These calculated values have been blurred a little, so none is exact.

In the approximate r2SCAN with HSE06 band edges description of AlGaN<sub>2</sub>(000-1) contacted by LaPd<sub>5</sub> (remark: this method failed its lab check), the Schottky barrier height for electrons is about 2.84 eV.
For SiGe(110) contacted by La<sub>3</sub>In (remark: this method failed its lab check), the Schottky barrier height for electrons expected from approximate r2SCAN with HSE06 band edges is 0.62 eV.
Checked the approximate r2SCAN+rVV10 with HSE06 band edges Schottky barrier height for electrons for a CuPd(110)/Y<sub>2</sub>Si<sub>2</sub>O<sub>7</sub>(110) stack and got 2.54 eV.
The approximate r2SCAN with HSE06 band edges Schottky barrier height for electrons for Si(111) contacted by TiSi, with segregated Se (remark: this method failed its lab check) is 0.47 eV.
For cubic GaN(110) covered by tetragonal Zr<sub>5</sub>Te<sub>4</sub>(100) (remark: this method failed a lab check: a barrier's change between two metals on one substrate), approximate r2SCAN+rVV10 with HSE06 band edges gives the Schottky barrier height for electrons as about -0.08 eV.
We consider Ge(001) contacted by CuAl (remark: this method failed its lab check), for which the approximate r2SCAN with HSE06 band edges Schottky barrier height for electrons is about 0.18 eV.
Using approximate r2SCAN+rVV10 with HSE06 band edges, we find that the Schottky barrier height for electrons for a TiN(001)/zinc blende-type SiC(110) stack is 0.80 eV.
According to approximate r2SCAN+rVV10 with HSE06 band edges, the Schottky barrier height for electrons for trigonal SiO<sub>2</sub>(10-10) covered by tetragonal Nb<sub>3</sub>B<sub>2</sub>(100) (remark: this method failed a lab check: a barrier's change between two metals on one substrate) equals about 4.0 eV.
The approximate r2SCAN+rVV10 with HSE06 band edges prediction for the Schottky barrier height for electrons of a Pd(111)/InTaO<sub>4</sub>(010) stack is about 2.2 eV.
According to approximate r2SCAN+rVV10 with HSE06 band edges, the Schottky barrier height for electrons for orthorhombic Ag<sub>2</sub>BaSnS<sub>4</sub>(001) covered by tetragonal Ta<sub>2</sub>Se(001) (remark: this method failed a lab check: a barrier's change between two metals on one substrate) equals 0.24 eV.
The value we adopt for the approximate r2SCAN+rVV10 with HSE06 band edges Schottky barrier height for electrons of a Pd(001)/ZrSiO<sub>4</sub>(101) stack is 3.46 eV.
The approximate r2SCAN with hybrid band edges value of the conduction band offset (CBO, Zr<sub>0.8</sub>Ga<sub>0.2</sub>O<sub>1.9</sub> relative to MoS<sub>2</sub>) for an a-Zr<sub>0.8</sub>Ga<sub>0.2</sub>O<sub>1.9</sub> gate dielectric on ML MoS<sub>2</sub> (remark: a learned potential made the glass; this method failed its lab check) is 1.7 eV.
[approximate r2SCAN+rVV10 with HSE06 band edges] The Schottky barrier height for electrons for the ML α-In<sub>2</sub>Se<sub>3</sub> (octahedral In down)/PtTe<sub>2</sub> interface (remark: this method failed a lab check: a barrier's change between two contacts, against spectra) is about -0.02 eV.
For hexagonal SrIn<sub>2</sub>P<sub>2</sub>(0001) covered by cubic Ca(111) (remark: this method failed a lab check: a barrier's change between two metals on one substrate), the Schottky barrier height for electrons at the approximate r2SCAN+rVV10 with HSE06 band edges level of theory is 0.82 eV.
As for rhombohedral RhF<sub>3</sub>(01-12) covered by tetragonal Fe<sub>2</sub>B(001) (remark: this method failed a lab check: a barrier's change between two metals on one substrate), the Schottky barrier height for electrons with approximate r2SCAN+rVV10 with HSE06 band edges comes out at 1.52 eV.
For ZnSe(001) contacted by Mo<sub>3</sub>Si (remark: this method failed a lab check: a barrier's change between two contacts on one III–V crystal; this method failed a lab check: a barrier's change between two nitrides or other such compounds on Si or Ge), the approximate r2SCAN with HSE06 band edges Schottky barrier height for electrons is 1.39 eV.
